Compound & Symmetry & Theory & Result \\
\hline
AlNi2In2 & P-3m1 & ML-r²SCAN & ω$_p$ 5.26 eV \\
Y$_2$RuIrZn & Imm2 & ML-r²SCAN & ω$_p$ 3.83 eV \\
YMg$_6$Zn$_2$Ga$_4$Pt$_7$ & P4/mmm & ML-r²SCAN & ω$_p$ 5.08 eV \\
Cr$_2$MnGa & P4/mmm & ML-r²SCAN & ω$_p$ 3.70 eV \\
Ca$_2$IrSi & R3m & ML-r²SCAN & ω$_p$ 4.44 eV \\
Ta$_2$RuAu & Pmm2 & ML-r²SCAN & ω$_p$ 4.75 eV \\
Co$_3$In$_3$AlGe$_2$ & P$\bar{6}$2m & ML-r²SCAN & ω$_p$ 3.01 eV \\
Sr2Mn2Al3Zn3 & I-42m & ML-r²SCAN & ω$_p$ 3.21 eV \\
PdCoO$_4$ & P2$_1$/c & ML-r²SCAN & ω$_p$ 1.47 eV \\
CaLa$_2$As$_3$ & Cmcm & ML-r²SCAN & ω$_p$ 2.47 eV \\
CuS$_2$ (copper disulfide) & Pnnm & ML-r2SCAN+rVV10 & ω$_p$ 4.96 eV \\
Ta14NbW & Cmmm & ML-r²SCAN & ω$_p$ 6.89 eV \\
DyPb2Sn2C & P4/mmm, #123 & ML-r²SCAN & ω$_p$ 5.12 eV \\
Ba$_2$Rh$_2$Si$_2$C & C2/m & ML-r²SCAN & ω$_p$ 3.10 eV \\
Sr$_{12}$Li$_3$Ga$_2$Ir$_3$ & C2/m & ML-r²SCAN & ω$_p$ 1.69 eV \\
YSc$_5$Pd$_6$ & P4/mmm & ML-r²SCAN & ω$_p$ 5.82 eV \\
Sc$_8$Ir$_2$Sn & Imm2 & ML-r²SCAN & ω$_p$ 1.53 eV \\
Fe$_4$Rh$_2$Pd$_5$ & C2/m & ML-r²SCAN & Drude plasma frequency calculated with r2SCAN 4.48 eV \\
Ti$_3$Zn$_8$Mo$_4$F$_9$ & I$\bar{4}$ & ML-r²SCAN & ω$_p$ 1.95 eV \\
YAuSb & P3m1 & ML-r2SCAN+rVV10, from the Fermi surface & average plasma frequency 3.83 eV \\
Mg$_2$PtZn$_4$Ga$_3$ & P3 & ML-r²SCAN & ω$_p$ 5.37 eV \\
Sr3Ca3Mg3Ga3Ni2 & P-1 & ML-r²SCAN & ω$_p$ 2.49 eV \\
La$_2$Rh$_3$AgSb$_4$ & P$\bar{4}$m2 & ML-r²SCAN & ω$_p$ 3.86 eV \\
Sc$_3$CuGe$_3$ & C2/m & ML-r²SCAN & ω$_p$ 2.09 eV \\
La$_2$Ca$_8$Sn & Amm2 & ML-r²SCAN & ω$_p$ 1.39 eV \\
SrCu6Sb4 & P-6 & ML-r²SCAN & ω$_p$ 3.88 eV \\
ScYCo4Al2 & P-62m, #189 & ML-r²SCAN & ω$_p$ 2.44 eV \\
HgCu$_2$Al$_5$ & Immm & ML-r²SCAN & ω$_p$ 6.63 eV \\
Sr$_2$La$_9$SnSb$_{10}$ & Immm & ML-r2SCAN+rVV10 & ω$_p$ 1.88 eV \\
ScNCo$_2$ & R$\bar{3}$m & ML-r²SCAN & ω$_p$ 2.15 eV \\
AlCaO & Pmn2$_1$ & ML-r²SCAN & ω$_p$ 3.39 eV \\
ScAuGa$_3$ & Imm2 & ML-r²SCAN & ω$_p$ 3.95 eV \\